1. TaSbH$_{10}$ (space group P$\bar{1}$): ML-r2SCAN and r2SCAN+rVV10 static permittivity 7.6
2. Na2SrOsO6 (space group P21/c): ML-DFT (r2SCAN) static permittivity 18.7
3. ordered Zr$_{0.5}$Hf$_{0.5}$O$_{2}$ (space group Cmce): ML-DFT (r2SCAN) static permittivity 23.7
4. cesium cadmium chloride (space group P4/mbm): ML-r2SCAN+U and HSE06 static permittivity 9.5